Approximate values: calculated results with some random noise added.

At the approximate DFT-r2SCAN level, the migration barrier (in all three dimensions) for interstitial Au (Auᵢ) diffusion in YF₃ (Pnma, orthorhombic, q=-1) is 0.76 eV.
Within the approximate DFT-HSE06 approximation, the migration barrier (in all three dimensions) for migration of the B_In–Vac_In pair in InP (q=-3) takes the value about 2.75 eV.
Q: What is the approximate DFT-r2SCAN migration barrier (in all three dimensions) for interstitial Ga (Gaᵢ) diffusion in LaAlO₃ (R3̄c, rhombohedral, q=+1)? A: 0.77 eV.
The approximate DFT-r2SCAN number for the migration barrier (in all three dimensions) of migration of the Ge_Co–Vac_Co pair in Co (P6₃/mmc, hcp) is 0.59 eV.
Approximate DFT-HSE06 migration barrier (within the (0 0 1) plane) for migration of the Hf_Ga–Vac_Ga pair in GaN (q=-2): 2.18 eV.
Property: migration barrier (within the (0 0 1) plane); system: migration of the Hf_Al–Vac_Al pair in Al₂O₃ (R3̄c, corundum, q=-2); approximate DFT-HSE06 value: about 2.47 eV.
According to approximate DFT-r2SCAN, the migration barrier (in all three dimensions) for migration of the Nb_Ru–Vac_Ru pair in Ru equals about 2.84 eV.
Result for interstitial Hf (Hfᵢ) diffusion in GaAs (q=+2, unpaired electrons: 2) (remark: The search reached its limit of time before it had tried every likely hop, so a lower path is likelier than usual; If the spin changes on the way, to 0 unpaired electrons, the barrier in r2SCAN could be as low as 0.98 eV; If the spin changes on the way, to 0 unpaired electrons, the barrier in HSE06 could be as low as 1.01 eV), approximate DFT-r2SCAN level, migration barrier (in all three dimensions): 1.84 eV.
In this work, the migration barrier (within the (0 0 1) plane) for migration of the Fe_Ga–Vac_Ga pair in GaN (q=-3, unpaired electrons: 5) at the approximate DFT-HSE06 level is 1.85 eV.
Note that the approximate DFT-HSE06 migration barrier (within the (0 0 1) plane) for interstitial In (Inᵢ) diffusion in GaN (q=+1) (remark: In r2SCAN a form with the displaced host atom further from the guest, or the host further rearranged, lies up to 0.2 eV below the lowest compact form) is about 1.6 eV.
Approximate DFT-r2SCAN | interstitial F (Fᵢ) diffusion in HfO₂ (Pca2₁, polar orthorhombic, q=-1) | migration barrier (along [1 0 0]) | about 0.16 eV
If you need the migration barrier (within the (0 0 1) plane) for interstitial Al (Alᵢ) diffusion in LiTaO₃ (R3c, rhombohedral, q=+3), approximate DFT-HSE06 gives about 2.21 eV.
Density functional theory with approximate DFT-r2SCAN puts the migration barrier (in all three dimensions) for migration of the Ta_Co–Vac_Co pair in CoSi₂ (Fm3̄m, fluorite-type) at about 3.10 eV.
The approximate DFT-r2SCAN functional places the migration barrier (along [0 1 0]) for migration of the W_Ni–Vac_Ni pair in NiSi (Pnma, orthorhombic) at 2.4 eV.
